Neural-network predictions for possibly hypothetical materials (not simulated directly):

ML-r2SCAN+rVV10 run on amorphous 67Al2O3-33Nb2O5 (mol%) (remark: a learned potential made the glass) finished: formation energy = -3.07 eV/atom
ML-r2SCAN+rVV10 run on amorphous B60Si40 oxynitride with 74% N (remark: a learned potential made the glass) finished: formation energy = -1.38 eV/atom
ML-r2SCAN meta-GGA run on Fe58B23Hf19 glass (remark: a learned potential made the glass) finished: formation energy = -0.09 eV/atom
ML-r2SCAN+rVV10 run on amorphous Ge22Te38Se40 (remark: a learned potential made the glass) finished: formation energy = -0.06 eV/atom
ML-r2SCAN meta-GGA run on Co50Ni26Zr11B13 glass (remark: a learned potential made the glass) finished: formation energy = -0.06 eV/atom
ML-r2SCAN+rVV10 run on amorphous 47.8TeO2-43.5TiO2-8.7Bi2O3 (mol%) (remark: a learned potential made the glass) finished: formation energy = -2.03 eV/atom
ML-r2SCAN+rVV10 run on amorphous Si66B34 (2.308 g/cm3) (remark: a learned potential made the glass) finished: formation energy = 0.31 eV/atom
ML-r2SCAN+rVV10 run on amorphous 91.7SiO2-2.6P2O5-4.2ZrO2-1.6La2O3 (mol%) (remark: a learned potential made the glass) finished: formation energy = -2.99 eV/atom
ML-r2SCAN+rVV10 run on amorphous 48.4B2O3-38.7SiO2-12.9K2O (mol%) (remark: a learned potential made the glass) finished: formation energy = -2.64 eV/atom
ML-r2SCAN+rVV10 run on amorphous 80.6WO3-14.3ZnO-2Nb2O5-3.1TeO2 (mol%) (remark: a learned potential made the glass) finished: formation energy = -2.20 eV/atom
ML-r2SCAN+rVV10 run on Ge23Fe77 glass (remark: a learned potential made the glass) finished: formation energy = 0.03 eV/atom
ML-r2SCAN+rVV10 run on amorphous La43Y41Sr16 oxide (remark: a learned potential made the glass) finished: formation energy = -3.61 eV/atom
ML-r2SCAN+rVV10 run on amorphous Si23C77 (2.741 g/cm3) (remark: a learned potential made the glass) finished: formation energy = 0.53 eV/atom
ML-r2SCAN+rVV10 run on amorphous C59B41 (2.006 g/cm3) (remark: a learned potential made the glass) finished: formation energy = 0.44 eV/atom
ML-r2SCAN+rVV10 run on amorphous Sb70B20Zn10 oxide (remark: a learned potential made the glass) finished: formation energy = -1.60 eV/atom
ML-r2SCAN+rVV10 run on amorphous 50SiO2-40SrO-10ZnO (mol%) (remark: a learned potential made the glass) finished: formation energy = -3.06 eV/atom
ML-r2SCAN meta-GGA run on amorphous C70In22Ca8 (remark: a learned potential made the glass) finished: formation energy = 0.00 eV/atom
ML-r2SCAN+rVV10 run on amorphous Hf81In19 oxide (remark: a learned potential made the glass) finished: formation energy = -3.40 eV/atom
ML-r2SCAN meta-GGA run on Ca80Mg13La7 glass (remark: a learned potential made the glass) finished: formation energy = 0.07 eV/atom
ML-r2SCAN meta-GGA run on Ti40Zr49Al11 glass (remark: a learned potential made the glass) finished: formation energy = 0.03 eV/atom
ML-r2SCAN meta-GGA run on Co77P15Fe8 glass (remark: a learned potential made the glass) finished: formation energy = -0.06 eV/atom
ML-r2SCAN+rVV10 run on Ti58Ga42 glass (2.449 g/cm3) (remark: a learned potential made the glass) finished: formation energy = -0.20 eV/atom
ML-r2SCAN+rVV10 run on amorphous As58Si17S25 (remark: a learned potential made the glass) finished: formation energy = -0.14 eV/atom
ML-r2SCAN+rVV10 run on amorphous Ge17Zn5Te78 (remark: a learned potential made the glass) finished: formation energy = 0.05 eV/atom
ML-r2SCAN+rVV10 run on amorphous Ge0.71Al0.26B0.03O1.467N0.259 (remark: a learned potential made the glass) finished: formation energy = -1.84 eV/atom
ML-r2SCAN meta-GGA run on amorphous Fe38N30B32 (remark: a learned potential made the glass) finished: formation energy = -0.11 eV/atom
ML-r2SCAN meta-GGA run on Mo52W48 glass (remark: a learned potential made the glass) finished: formation energy = 0.39 eV/atom
ML-r2SCAN+rVV10 run on amorphous C63Sr20H17 (2.617 g/cm3) (remark: a learned potential made the glass) finished: formation energy = -0.06 eV/atom
ML-r2SCAN+rVV10 run on amorphous 84TiO2-16GeO2 (mol%) (remark: a learned potential made the glass) finished: formation energy = -3.03 eV/atom
ML-r2SCAN+rVV10 run on amorphous 41.8Al2O3-52.5TiO2-5.7BaO (mol%) (remark: a learned potential made the glass) finished: formation energy = -3.26 eV/atom
ML-r2SCAN+rVV10 run on amorphous 45.7ZnO-40.4HfO2-6.4P2O5-7.4SnO2 (mol%) (remark: a learned potential made the glass) finished: formation energy = -2.68 eV/atom
ML-r2SCAN+rVV10 run on amorphous Ta4Ge4Se64Te28 (remark: a learned potential made the glass) finished: formation energy = -0.01 eV/atom